Approximate values: calculated results with some random noise added.

At the approximate HSE06 level, the E_b (positive = bound) for neutral defects for a defect pair of an interstitial H atom and a substitutional Ag impurity at the Cd site in cubic cadmium telluride is 2.47 eV.
The predicted E_b (positive = bound) for neutral defects for Ge on Ga's site next to interstitial H in wurtzite GaN (P63mc), using approximate HSE06, is about 1.29 eV.
Q: What is the approximate HSE06 E_b (positive = bound) for neutral defects for Ga on Cd's site next to Ga on Cd's site in zinc-blende CdTe (F-43m)? A: 0.10 eV.
The value we adopt for the approximate HSE06 E_b (positive = bound) for neutral defects of a defect pair of an O vacancy and a substitutional Be impurity at the Ga site in beta-gallium oxide (C2/m) is about 1.95 eV.
Using approximate HSE06, we find that the E_b (positive = bound) for neutral defects for a defect pair of an interstitial H atom and an interstitial H atom in IGZO (InGaZnO₄) (P2/m, ordered alloy structure) is -0.2 eV.
